Calculated results with some random noise added

[approximate HSE06] 4H-SiC, B_Si-Ge_Si complex (remark: at or just beyond a band edge in HSE06): ε(+1/0) referenced to the valence band edge = 0.1 eV